Every entry in this file is a machine-learned estimate of what the listed functional would return, not a calculated or measured result. Some random noise has been added.

The ML-predicted r2SCAN meta-GGA prediction for the solute segregation energy (energy with the dopant at its preferred interface site less that with it in the semiconductor) of the molybdenum interstitial at the interface between Bi and Si(100) (remark: an idealized interface) is about -0.3 eV.
What does ML-predicted r2SCAN+rVV10 give for the relaxed adhesion energy (work per area to split the interface, minimized over which surface keeps the impurity) of Fe(110)/Hf-terminated SrHfO3(010) with 6.0 nitrogen atoms per square nanometre between film and substrate (remark: this method failed a lab check: a work of adhesion's change between two substrates)? 1.43 J/m2.
With ML-predicted r2SCAN meta-GGA, the segregation energy for the H_i defect at the buried interface of PdCoO2-covered Si(111) (remark: an idealized interface) is -1.3 eV.
For the Ag–vacancy complex (Ag_i–V_Al) in zincblende AlAs (F-43m, cubic), the binding energy (positive if they attract) (between neutral defects) at the ML-predicted HSE06 hybrid DFT level of theory is 3.9 eV.
In ML-predicted r2SCAN meta-GGA, the segregation energy associated with substitutional phosphorus sitting between the Re film and the SiGe(110) surface (remark: an idealized interface) is -1.59 eV.
